# Machine-learning estimates for possibly hypothetical materials

ML-r²SCAN+rVV10 predicts that amorphous zinc boron zirconium oxide (Zn₀.₆₄B₀.₂₉Zr₀.₀₇O₁.₂₁₅) (remark: a learned potential made the glass) has a modulus of elasticity in tension of 84 GPa.

ML-r²SCAN+rVV10 predicts that amorphous SiSrON (38.1 at.% Si, 4.7 at.% Sr, 9.7 at.% O and 47.5 at.% N) (remark: a learned potential made the glass) has a modulus of elasticity in tension of 187 GPa.

ML-r²SCAN+rVV10 gives amorphous Te-Si-Ge (36 at.% Si and 19 at.% Ge, balance Te) (remark: a learned potential made the glass) a modulus of elasticity in tension of 30.9 GPa.

ML-r2SCAN gives amorphous Ta-Ni-P (44 at.% Ni and 5 at.% P, balance Ta) (remark: a learned potential made the glass; the modulus is about 15% above a fully relaxed glass's) a modulus of elasticity in tension of 151 GPa.

ML-r²SCAN+rVV10 gives amorphous silicon niobium oxide (Si₀.₉₆Nb₀.₀₄O₂.₀₂) (remark: a learned potential made the glass) a modulus of elasticity in tension of 66 GPa.

ML-r²SCAN+rVV10 gives amorphous Te-P-Ge (35 at.% P and 28 at.% Ge, balance Te) (remark: a learned potential made the glass) a modulus of elasticity in tension of 29.0 GPa.

ML-r²SCAN+rVV10 predicts that amorphous S-Sn-As-Ge (15 at.% Sn, 15 at.% As and 5 at.% Ge, balance S) (remark: a learned potential made the glass) has a modulus of elasticity in tension of 19.3 GPa.

ML-r²SCAN+rVV10 gives amorphous gallium tin tantalum aluminum oxide (Ga₀.₃₉Sn₀.₂₈Ta₀.₁₉Al₀.₁₄O₁.₈₃) (remark: a learned potential made the glass) a modulus of elasticity in tension of 121 GPa.